Predictions of a model fitted to DFT for real and hypothetical materials (not first-principles results)

When the zirconium vacancy (VZr) in RbCoZrS3 in P21/m, monoclinic is calculated with ML-HSE06 hybrid DFT (remark: further charges may be stable), the transition level below conduction band (0/-1) is 0.96 eV. When potassium at the hydrogen position (KH) in C7H5FO3 in P21/c, monoclinic is calculated with ML-r2SCAN with HSE06 band edges (remark: further charges may be stable), the transition level below conduction band (0/-1) is 0.67 eV. When nitrogen at the oxygen position (NO) in grossular (Ca3Al2Si3O12) is calculated with ML-r2SCAN with HSE06 band edges (remark: further charges may be stable), the transition level below conduction band (0/-1) is 3.90 eV. We ran ML-HSE06 hybrid DFT on the potassium vacancy (VK) in K2CdSnS4 in I-42m, tetragonal (remark: further charges may be stable) and found that its transition level below conduction band (0/-1) is 2.55 eV. When carbon at the antimony position (CSb) in ScNiSb in F-43m, cubic is calculated with ML-HSE06 hybrid DFT (remark: further charges may be stable), the transition level below conduction band (0/-1) is 0.35 eV. When strontium at the oxygen position (SrO) in C16H6O8Sn2 in P21/c, monoclinic is calculated with ML-r2SCAN+rVV10 with HSE06 band edges (remark: further charges may be stable), the transition level below conduction band (0/-1) is 0.78 eV. When cobalt at the mercury position (CoHg) in Hg2BeTe3 in Cmc21, orthorhombic is calculated with ML-HSE06 hybrid DFT (remark: further charges may be stable), the transition level below conduction band (0/-1) is 0.25 eV. We ran ML-HSE06 hybrid DFT on lead at the bismuth position (PbBi) in half-Heusler HoPdBi (remark: further charges may be stable; 4f levels left out) and found that its transition level below conduction band (0/-1) is 0.21 eV. We ran ML-HSE06 hybrid DFT on phosphorus at the selenium position (PSe) in BaAsSe3 in P21/c, monoclinic (remark: further charges may be stable) and found that its transition level below conduction band (0/-1) is 1.21 eV. When chlorine at the tellurium position (ClTe) in NaBeCd5GaTe8 in P-1, triclinic is calculated with ML-r2SCAN+rVV10 with HSE06 band edges (remark: further charges may be stable), the transition level below conduction band (0/-1) is 0.49 eV. When the oxygen vacancy (VO) in Y2Al2SiGeO10 in C2/c, monoclinic is calculated with ML-HSE06 hybrid DFT (remark: further charges may be stable), the transition level below conduction band (0/-1) is 0.56 eV. We ran ML-DD-RSH-CAM on tellurium at the arsenic position (TeAs) in GaAs in F-43m, cubic (remark: further charges may be stable) and found that its transition level below conduction band (0/-1) is 0.01 eV. We ran ML-HSE06 hybrid DFT on lithium at the calcium position (LiCa) in CaMg3SiN4 in R3c, rhombohedral (remark: further charges may be stable) and found that its transition level below conduction band (0/-1) is 2.86 eV. When the nitrogen self-interstitial (N(i)) in BaCN2 in R-3m, rhombohedral is calculated with ML-DD-RSH-CAM (remark: further charges may be stable), the transition level below conduction band (0/-1) is 2.32 eV. When fluorine at the oxygen position (FO) in TlCd(NO2)3 in R3, rhombohedral is calculated with ML-r2SCAN with HSE06 band edges (remark: further charges may be stable), the transition level below conduction band (0/-1) is 1.88 eV. When the sulfur vacancy (VS) in Ag3NbO2S2 in Cmm2, orthorhombic is calculated with ML-DD-RSH-CAM (remark: further charges may be stable), the transition level below conduction band (0/-1) is 0.38 eV. We ran ML-HSE06 hybrid DFT on Ni on Ga's site in InGaAs2 in I-42d (remark: further charges may be stable) and found that its transition level below conduction band (0/-1) is 0.58 eV. When Mg on Al's site in AlSb in P63mc is calculated with ML-r2SCAN+rVV10 with HSE06 band edges (remark: further charges may be stable), the transition level below conduction band (0/-1) is 1.62 eV. We ran ML-r2SCAN+rVV10 with HSE06 band edges on the sulfur vacancy (VS) in Al2Si4S11 in P21, monoclinic (remark: further charges may be stable) and found that its transition level below conduction band (0/-1) is 0.48 eV. When aluminum at the zinc position (AlZn) in BeZnGe2As4 in I-4, tetragonal is calculated with ML-DD-RSH-CAM (remark: further charges may be stable), the transition level below conduction band (0/-1) is 0.01 eV. We ran ML-r2SCAN+rVV10 with HSE06 band edges on V on Mg's site in MgSiSb2 in I-42d (remark: further charges may be stable) and found that its transition level below conduction band (0/-1) is 0.13 eV. We ran ML-HSE06 hybrid DFT on F on S's site in IrSbS in Pbca (remark: further charges may be stable) and found that its transition level below conduction band (0/-1) is 0.36 eV. When tin at the bismuth position (SnBi) in Bi2Ge3O9 in P63/m, hexagonal is calculated with ML-HSE06 hybrid DFT (remark: further charges may be stable), the transition level below conduction band (0/-1) is 2.33 eV. When nitrogen at the oxygen position (NO) in CeZr3Ag10Ge4O21 in P-1, triclinic is calculated with ML-r2SCAN with HSE06 band edges (remark: further charges may be stable), the transition level below conduction band (0/-1) is 1.57 eV. We ran ML-r2SCAN with HSE06 band edges on nitrogen at the oxygen position (NO) in BiPO4 in I41/amd, tetragonal (remark: further charges may be stable) and found that its transition level below conduction band (0/-1) is 3.76 eV. When arsenic at the phosphorus position (AsP) in Ca3Ge2P4 in P21/c, monoclinic is calculated with ML-r2SCAN with HSE06 band edges (remark: further charges may be stable), the transition level below conduction band (0/-1) is 0.01 eV. When nitrogen at the tellurium position (NTe) in SiAsTe3 in R-3, rhombohedral is calculated with ML-r2SCAN+rVV10 with HSE06 band edges (remark: further charges may be stable), the transition level below conduction band (0/-1) is 1.08 eV. We ran ML-DD-RSH-CAM on lithium at the zinc position (LiZn) in ZnBe2S3 in Cc, monoclinic (remark: further charges may be stable) and found that its transition level below conduction band (0/-1) is 3.78 eV. We ran ML-HSE06 hybrid DFT on the oxygen vacancy (VO) in CaSiO3 in P21/c, monoclinic (remark: further charges may be stable) and found that its transition level below conduction band (0/-1) is 0.12 eV. We ran ML-HSE06 hybrid DFT on the gallium vacancy (VGa) in CaGa4O7 in C2/c, monoclinic (remark: further charges may be stable) and found that its transition level below conduction band (0/-1) is 2.61 eV. We ran ML-HSE06 hybrid DFT on nitrogen at the sulfur position (NS) in Ra2P2S6 in P21/c, monoclinic (remark: further charges may be stable) and found that its transition level below conduction band (0/-1) is 2.93 eV. We ran ML-r2SCAN with HSE06 band edges on Cu on Be's site in Cu2BeGeS4 in Pmn21 (remark: further charges may be stable) and found that its transition level below conduction band (0/-1) is 1.61 eV.